Estimated by a model fitted to DFT

According to ML-estimated r2SCAN+rVV10, a film of CoAl (110) on LaOCl (001) (remark: this method failed a lab check: a work of adhesion's change between two substrates) has an interfacial cleavage energy of 0.42 J/m^2. According to ML-estimated r2SCAN+rVV10, Im-3m Ir3Ge7 (100)/Fm-3m Ni (100) has a work of separation (WoS) of 3.54 J/m^2. According to ML-estimated r2SCAN+rVV10, Pm-3m BaMoO3 (111)/P-3m1 ZrS2 (0001) (remark: this method failed a lab check: work of separation) has a work of separation (WoS) of 1.95 J/m^2. According to ML-estimated r2SCAN+rVV10, R-3c LaAlO3 (11-20)/Pnma CaTiO3 (001) has a work of separation (WoS) of 3.36 J/m^2. At the ML-estimated r2SCAN+rVV10 level, Cr(110) on Mg-ended KMgF3(001) (cubic perovskite structure) (remark: this method failed a lab check: a work of adhesion's change between two substrates) shows an interfacial cleavage energy of 0.6 J/m^2. At the ML-estimated r2SCAN+rVV10 level, Fd-3m TiW (100) [bcc (100)]/Fm-3m Cu (111) shows a work of separation (WoS) of 3.39 J/m^2. At the ML-estimated r2SCAN+rVV10 level, Fm-3m Ac(100) on Pm-3m KMgF3(100) (remark: this method failed a lab check: work of separation) shows a work of separation (WoS) of 0.68 J/m^2. At the ML-estimated r2SCAN+rVV10 level, Pnnm NiSb2 (010)/Im-3m Mo (111) shows a work of separation (WoS) of 2.95 J/m^2. At the ML-estimated r2SCAN+rVV10 level, a film of RuAl (110) on Si2N2O (110) (remark: this method failed its lab check) shows an interfacial cleavage energy of 2.1 J/m^2. At the ML-estimated r2SCAN+rVV10 level, C2/m Hf2Te (001)/P4/nmm BiOF (001) (remark: this method failed a lab check: work of separation) shows a work of separation (WoS) of 0.88 J/m^2. At the ML-estimated r2SCAN+rVV10 level, a film of CuAu (101) on rutile-structured TiO2 (101) (remark: this method failed a lab check: a work of adhesion's change between two substrates) shows an interfacial cleavage energy of 0.81 J/m^2. According to ML-estimated r2SCAN+rVV10, Pm-3m NiAl (110)/P63mc PbI2 (0001) [4H polytype] (remark: this method failed a lab check: work of separation) has a work of separation (WoS) of 0.27 J/m^2.